C8H18N4O3 (space group C2/c); ML-r2SCAN+rVV10 shifted to the HSE06 gap; direct optical absorption coefficient α at λ = 589 nm 0.0 per μm
Th3Mn3IrRu2O18 (space group P-31c); ML-r2SCAN+U shifted to the HSE06 gap; direct optical absorption coefficient α at λ = 589 nm 10.8 per μm